# Approximate values from a learned model for known or invented materials

With ML-r²SCAN, we obtain for SrCu4Ni2 [P42/mnm] an inverse volume compressibility of 113 GPa.
With ML-r²SCAN, we obtain for monoclinic Be2VO3(AsO4) [Cm] an inverse volume compressibility of 83 GPa.
Calculations on tetragonal Co2Fe4Ga2C [P4/mmm] with ML-r²SCAN yield an inverse volume compressibility of 172 GPa.
Calculations on rhombohedral Ir4Ag [R-3m] with ML-r²SCAN yield an inverse volume compressibility of 284 GPa.
Calculations on BaCu3Ti4O12 [Im-3] with ML-r²SCAN yield an inverse volume compressibility of 227 GPa.
With ML-r²SCAN, we obtain for hexagonal Ti4InGeN2 [P-6m2] an inverse volume compressibility of 164 GPa.
Calculations on triclinic YPSe4 [P-1] with ML-r2SCAN+rVV10 yield an inverse volume compressibility of 18 GPa.
Calculations on orthorhombic Ni2SnS4 [Cmmm] with ML-r²SCAN yield an inverse volume compressibility of 63 GPa.
With ML-r²SCAN, we obtain for orthorhombic V4Rh3Ru [Pmmm] an inverse volume compressibility of 236 GPa.
With ML-r²SCAN, we obtain for monoclinic GaNpSe2 [P21/c] an inverse volume compressibility of 45 GPa.
Calculations on monoclinic HgI2 [C2/m] with ML-r2SCAN+rVV10 yield an inverse volume compressibility of 11 GPa.
Calculations on rhombohedral Mg2BiPd7 [R-3m] with ML-r²SCAN yield an inverse volume compressibility of 128 GPa.